Calculated results with some random noise added

Task: estimate the approximate r²SCAN result for Ca_{i} diffusion in lanthanum oxide (La2O3) [P-3m1] (hexagonal, 2+ charge state).
Answer: ΔEm for migration in the (0 0 1) plane 1.14 eV